Machine-learning estimates for materials that may not exist (not simulated directly).

ML-r2SCAN meta-GGA gives BaHg2As2 (space group I4_1/amd) an electronic permittivity of 10.2.

ML-r2SCAN meta-GGA predicts that TlPa3O8 (space group P-3m1) has an electronic permittivity by r2SCAN of 5.28.

ML-HSE06+D3 gives Ba3Al12Sn3Se26 (space group P4/mmm) an electronic permittivity of 5.53.

ML-HSE06 hybrid DFT predicts that Tl2HgSiSe4 (space group I-42m) has an electronic permittivity of 8.2.

ML-r2SCANh gives K4AgNb5O15 (space group Pm) an electronic permittivity of 4.80.

ML-HSE06 hybrid DFT gives Na4VO4(OH) (space group Pnma) an electronic permittivity of 2.54.

ML-HSE06 hybrid DFT gives BeTeS (space group P3_121) an electronic permittivity of 8.6.

ML-HSE06 hybrid DFT predicts that CdGaIBr4 (space group C2/m) has an electronic permittivity of 3.54.

ML-r2SCAN meta-GGA predicts that Mg2Zn2SO3 (space group Pmn2_1) has an electronic permittivity of 3.71.

ML-HSE06 hybrid DFT gives CsY2CuSe4 (space group Cmcm) an electronic permittivity of 6.00.

ML-r2SCAN meta-GGA predicts that half-Heusler ErPtSb has an electronic permittivity of 17.4.

ML-HSE06 hybrid DFT gives SrNb2F12 (space group P-1) an electronic permittivity of 2.30.

ML-HSE06 hybrid DFT gives Am4TiCoCuBiO12 (space group P-1) an electronic permittivity of 5.68.

ML-r2SCAN meta-GGA gives Cu2HfS3 (space group C2/m) an electronic permittivity by r2SCAN of 8.6.

ML-r2SCAN meta-GGA predicts that Ge4O11Na6 (space group C2) has an electronic permittivity by r2SCAN of 2.58.

ML-r2SCAN meta-GGA gives K3TiO3(NH2) (space group P-1) an electronic permittivity by r2SCAN of 2.69.